Machine-learning estimates, not calculations

With estimated r2SCAN+rVV10, we obtain for cubic MgPd(110) on top of L12 VRh3(100) a work of separation W_sep of 3.5 J m⁻². Calculations on MAX-phase Ti2AlN(0001) on top of pyrite-type PdSb2(111) with estimated r2SCAN+rVV10 yield a work of separation W_sep of 3.4 J m⁻². With estimated r2SCAN+rVV10, we obtain for cubic LuMg(110) on top of CsCl-type NdHg(111) a work of separation W_sep of 2 J m⁻².